Within ML-r²SCAN, Mn6GaAl5 (#71) is found to have a bare conduction-electron plasma energy Ep of 4.02 eV.